ML estimates for materials that may not exist (not first-principles results).

At the ML-HSE06 with spin–orbit coupling level, the ZnₓCd₁₋ₓSe (x = 0.5)/silicon heterojunction, strained to Si (001) (remark: this method failed a lab check) shows a hole barrier from Zn₀.₅Cd₀.₅Se into Si of -0.3 eV.
According to ML-r2SCAN+rVV10, a film of orthorhombic V₃B₄ (001) on trigonal Ti₆O (0001) (remark: this method failed a lab check) has an ideal work of separation of 5.1 J m-2.